According to ML-r²SCAN, the (011) BaCa3Ga2Ir3Pt surface (Immm) has a vacuum work function of 2.66 eV.
At the ML-r²SCAN level, the (100) surface of Mg7Sc2Zn2Fe4Co2 (Pmm2) shows a vacuum work function of 3.66 eV.
According to ML-r²SCAN, the (031) Ge5Ni6Y3 surface (Immm) has a vacuum work function of 3.82 eV.
According to ML-r²SCAN, the (10-1) BaCuSr surface (Pm) has a vacuum work function of 2.39 eV.
At the ML-r²SCAN level, the (001) surface of Ba2AuGa3Sn4 (P-4m2) shows a vacuum work function of 3.70 eV.
According to ML-r²SCAN, the (110) Cu2MnSc3 surface (P4/mmm) has a vacuum work function of 3.61 eV.
According to ML-PBEsol, the (100) ClTi2 surface (P42/mnm) has a vacuum work function of 4.03 eV.
According to ML-r²SCAN, the (010) B4Cr4Mo surface (Immm) has a vacuum work function of 4.30 eV.
At the ML-r²SCAN level, the (201) Au6Ba5 surface (P4/mmm) shows a vacuum work function of 2.37 eV.
At the ML-r²SCAN level, the (001) surface of Mg2MoAl2 (C2/m) shows a vacuum work function of 3.79 eV.
At the ML-r²SCAN level, the (11-26) surface of Hf2TiGa2C2 (R-3m) shows a vacuum work function of 3.79 eV.
According to ML-r²SCAN, the (11-20) B4NbY surface (P6/mmm) has a vacuum work function of 3.74 eV.